ML-DFT (r2SCAN) gives VBe2 [P63/mmc] a single-crystal elastic constant C33 of 363 GPa. ML-DFT (r2SCAN) gives hexagonal caesium hexafluorogermanate (Cs$_{2}$GeF$_{6}$) [P6$_{3}$mc] a single-crystal elastic constant C33 of 33 GPa. ML-DFT (r2SCAN) gives orthorhombic CrNi$_{14}$Si [Pmmm] a single-crystal elastic constant C33 of 318 GPa. ML-DFT (r2SCAN) predicts that monoclinic BaZr(NO$_{4}$)$_{2}$ [C2/m] has a single-crystal elastic constant C33 of 63 GPa. ML-DFT (r2SCAN) gives orthorhombic HfLaPt$_{2}$In$_{4}$ [Amm2] a single-crystal elastic constant C33 of 166 GPa. ML-DFT (r2SCAN) gives tetragonal CaSi$_{2}$Mo$_{7}$Au$_{3}$ [I4/mmm] a single-crystal elastic constant C33 of 261 GPa. ML-DFT (r2SCAN) gives tetragonal CuMgSe$_{2}$ [P4/mmm] a single-crystal elastic constant C33 of 133 GPa. ML-DFT (r2SCAN) predicts that Nb2CrMn5B2 [P4/mbm] has a single-crystal elastic constant C33 of 289 GPa. ML-DFT (r2SCAN) predicts that La3Ir4Ga [P4/mmm] has a single-crystal elastic constant C33 of 177 GPa. ML-DFT (r2SCAN) gives monoclinic SrLa$_{2}$MnS$_{4}$ [P2/m] a single-crystal elastic constant C33 of 107 GPa. ML-DFT (r2SCAN) gives hexagonal PtAuInBi [P-6m2] a single-crystal elastic constant C33 of 147 GPa. ML-DFT (r2SCAN) gives Ni4ZnC [Pm] a single-crystal elastic constant C33 of 319 GPa.